Values estimated by a neural network (not first-principles results).

compound & symmetry & method & remark & result \\
\hline
Hf-Ga-Al-O glass (cation ratio Hf:Ga:Al = 65:27:8) & - & ML-r2SCAN & a learned potential made the glass & static dielectric constant 16.2 \\
Si33.1B5Mg3.3O21.7N36.9 glass & - & ML-r2SCAN & a learned potential made the glass & static dielectric constant 7.07 \\
ZrN(100)/AlP(110) & - & ML-r²SCAN+rVV10 with HSE06 band edges & this method failed a lab check & electron barrier 0.80 eV \\
film of Rb2P3(111) on LaYO3(100) & - & ML-r²SCAN+rVV10 & this method failed a lab check & work of separation 0.49 J/m² \\
C8H6BrN3O & P-1 & ML-r²SCAN+rVV10 & - & estimated band gap 2.77 eV \\
La3NdO6 (lanthanum neodymium oxide) & Ia-3 & ML-HSE06 & 4f levels left out & estimated band gap 4.53 eV \\
AuGa2/GaN(000-1) & - & ML-r2SCAN & - & interface energy 1.27 J/m² \\
Nd4B4O11F2 & C2/c & ML-r2SCAN & - & hole mass 5.9 m_e \\
germanium-arsenic-selenium glass (24 at.% Ge, 25 at.% As and 51 at.% Se) & - & ML-r²SCAN+rVV10 & a learned potential made the glass & Young's modulus 20.0 GPa \\
Pb(111) on MoO2(010) (tugarinovite structure) & - & ML-r²SCAN+rVV10 & this method failed a lab check & work of separation 0.54 J/m² \\
YbBi2O4Br & P4/mmm & ML-r2SCAN & - & bulk modulus 75 GPa \\
Sr5Nd8Mn4O21 & I4/m & ML-r²SCAN+U & - & shear modulus 53 GPa \\